Estimated by a model fitted to DFT

- cubic Sr3SnO(110) on D022 NbGa3(101): surrogate r2SCAN+rVV10 work of interfacial separation 1.52 J/m2